Q: What does ML-r2SCAN+rVV10 with HSE06 band edges give for KTaO3(100) with a TiAl(101) overlayer (remark: this method failed a lab check)?
A: The electron barrier height is -0.16 eV.

Q: What does ML-r2SCAN+rVV10 with HSE06 band edges give for CdSnAs2(110) with a TaAs2(20-1) overlayer (remark: this method failed a lab check)?
A: The electron barrier height is -0.34 eV.

Task: estimate the ML-r2SCAN+rVV10 with HSE06 band edges result for ZnSe(110) with a body-centered cubic W(110) overlayer (remark: this method failed a lab check).
Answer: electron barrier height 0.21 eV

Task: estimate the ML-r2SCAN+rVV10 with HSE06 band edges result for triclinic HfZrO4(110) [baddeleyite (110)] with a LaRu2(100) overlayer (remark: this method failed a lab check).
Answer: electron barrier height 1.30 eV

Q: What does ML-r2SCAN+rVV10 with HSE06 band edges give for YTaO4(010) with a Ni3Ge(100) overlayer (remark: this method failed a lab check)?
A: The electron barrier height is 1.26 eV.

Task: estimate the ML-r2SCAN+rVV10 with HSE06 band edges result for Ba3As2O8(0001) with a Ti5Si4(100) overlayer (remark: this method failed a lab check).
Answer: electron barrier height 0.99 eV

Task: estimate the ML-r2SCAN+rVV10 with HSE06 band edges result for SrZn2P2(0001) with a Mo(110) overlayer (remark: this method failed a lab check).
Answer: electron barrier height 0.45 eV

Task: estimate the ML-r2SCAN+rVV10 with HSE06 band edges result for P63/mmc Cr2AlC(0001) on P6322 BaAl2O4(10-10) (remark: this method failed a lab check).
Answer: electron barrier height 1.69 eV